Surrogate-model predictions

ML-predicted HSE06 gives Fe at the In position paired with Li at the Zn position in InGaZnO4 (P2/m) (alloy in an ordered configuration) a pairing energy (neutral defects, > 0 is attractive) of 0.25 eV. ML-estimated HSE06 predicts that P at the S position paired with Sn at the Mo position in 2H-MoS2 has a pairing energy (E_F at the VBM, > 0 is attractive) of 0.31 eV. surrogate HSE06 gives Hf on Ga's site next to interstitial Ni in wurtzite GaN (P63mc) a pairing energy (Hf_{Ga}^+ + Ni_{i}^0 ⇌ (Hf_{Ga}-Ni_{i})^+, > 0 is attractive) of 0.15 eV. ML-predicted HSE06 gives B on In's site next to Mg on In's site in bixbyite In2O3 (Ia-3) a pairing energy (B_{In}^0 + Mg_{In}^- ⇌ (B_{In}-Mg_{In})^-, > 0 is attractive) of 0.07 eV.